* rhombohedral YZrZn16CuS19 [R-3, No. 148], at 300 K: ML-r2SCAN percentage contribution of tunneling to thermal conductivity 14
* cubic Ca3CdO4 [Pm-3m, No. 221], at 300 K: ML-r2SCAN percentage contribution of tunneling to thermal conductivity 3